Formula, Symmetry, Method, Heat of formation [eV atom⁻¹]
ZnBr2, Fd-3m, ML-r²SCAN+rVV10, -0.93
SrPd2InSi (strontium palladium indium silicide), "P4/nmm, tetragonal", ML-DFT-r2SCAN, -0.74
Y2Ni4AgGe3 (yttrium nickel silver germanide), "P-4m2, tetragonal", ML-DFT-r2SCAN, -0.55
La2Sc2VSi12Se, "P1, triclinic", ML-DFT-r2SCAN, -0.52